interface of gallium arsenide with GaSb0.25As0.75, strained to InP (001) | ML-HSE06 + SOC | predicted bandgap of GaAs: 0.7 eV
interface of In0.1875Al0.125Ga0.6875As with Ga0.75Al0.25As, strained to InP (001) | ML-HSE06 + SOC | predicted bandgap of In0.1875Al0.125Ga0.6875As: 0.8 eV